Estimates, from a fitted model

# ML-estimated fundamental band gap [eV]; ML-estimated volume modulus [GPa]; ML-estimated Young's modulus [GPa]; ML-estimated shear modulus [GPa]
SmGaS3: 2.45 72 81 31.5
Al2GeTe: 1.64 57 73 29.7
Ba0.08Sr0.92ZnO5H6: 5.11 36.8 48.0 18.6
dysprosium gallium silver selenide (DyGaAg2Se4): 1.61 51 46.2 17.3
Ce2Cs8O53Sb18: 3.14 95 124 47.1
CsCu: 2.35 8.4 10.7 4.05
SbRhSe4: 0.91 44.3 58 23.5
Rb2As2Cl6O3: 3.96 10.1 13.6 5.3
S0.08W0.92O2 (P4_12_12, no. 92): 1.24 180 194 77
sodium zinc tin sulfide (Na2ZnSnS4): 2.59 30.1 28.2 10.5
Ba2FN (R-3m, no. 166): 1.90 49.5 60 23.2
Cs2AgBiI0.2Br5.8: 2.17 23.3 22.9 8.8
NaAlS1.6Te0.4 (R-3m, no. 166): 3.29 32.7 36.3 14.2
ScBi2BrO4: 2.44 78 96 37.6
strontium arsenide: 1.17 39.4 50 20.4
Cs4CdI6: 4.22 10.0 13.3 5.2
Na0.6Ag1.4SrP4O12: 4.69 55 64 25.9
TlSn0.45Sb0.55S2: 1.68 20.9 27.8 11.3
SmPO3: 5.18 106 118 47.1
Ag8IH4Cl4N2: 2.55 32.4 22.7 8.4
gadolinium vanadium lanthanum oxide (GdV2LaO8): 3.48 111 108 41.1
Ti0.69Ge1.31O4: 3.47 135 216 83
C0.97P0.03O2 (Pa-3, no. 205): 6.33 9.5 12.9 5.3
Pb0.34Ge0.66Se: 0.86 38.3 39.5 15.4
ZnIn2Se3.8Te0.2: 1.79 37.8 49.8 19.4
RbPAuO3: 3.31 24.0 32.0 12.7
thulium copper selenide (TmCuSe2) (Pnma, no. 62): 1.91 60 71 27.4
SbAsPt: 0.27 178 199 80
Zn2Se3O8: 4.36 40.1 51 19.4
Cu8SnS6: 1.24 72 67 26.0
Cs0.05K2.95CeP2S8: 2.60 23.2 29.8 11.6
CaCl1.7F0.3: 7.49 38.2 45.1 17.7